Estimates from a network trained on simulations for materials that may not exist (not simulated directly)

AgSe (01-15) [R-3m] by ML-r2SCAN meta-GGA → surface formation energy 0.19 J/m2